# Output of a DFT surrogate (not first-principles results)

Q: What does ML-r2SCAN+U give for MgMn<sub>2</sub>O<sub>4</sub> (magnesium manganese oxide) (P2<sub>1</sub>, no. 4) (remark: without LO-TO splitting)?
A: The highest-frequency Γ mode without LO–TO splitting is 662 1/cm.

Task: estimate the ML-r²SCAN result for YVO<sub>4</sub> (yttrium vanadium oxide) (P2/c, no. 13) (remark: without LO-TO splitting).
Answer: highest-frequency Γ mode without LO–TO splitting 857 1/cm